Neural-network predictions for possibly hypothetical materials

ML-HSE06 predicts that orthorhombic SnNa2S2 in Pbcn, #60 has an estimated band gap of 2.51 eV.
ML-r2SCAN+U+rVV10 predicts that monoclinic PaCoI6 in C2/m, #12 has an energy of formation of -0.83 eV per atom.
ML-r2SCAN+rVV10 predicts that a film of As (0001) on K2HgO2 (101), lattice match 4 (remark: this method failed a lab check) has a work of separation of 0.21 J/m².
ML-r2SCAN predicts that Ba2Hf4BiTe4 in P2/c has a shear modulus of 26.1 GPa.
ML-r2SCAN gives hexagonal Nb3Zr10As3N8 in P-6m2, #187 (remark: without LO-TO splitting) a top optical phonon of 566 cm⁻¹.
ML-HSE06 with spin–orbit coupling gives Al0.6875Ga0.3125As0.25P0.625Sb0.125/In0.0625Al0.9375As on GaAs(001) (remark: this method failed a lab check) a hole barrier from the first layer into the second of 0.14 eV.
ML-r2SCAN with HSE06 band edges gives a missing O atom (VO) in orthorhombic SnCo2TaLu3O12 in Imma, #74 (in the growth that favours it most) (remark: further charges may be stable) a formation energy with Fermi level in mid gap of 1.11 eV.
ML-r2SCAN predicts that rhombohedral La6PtO12 in R-3m, #166 has an energy of formation of -3.06 eV per atom.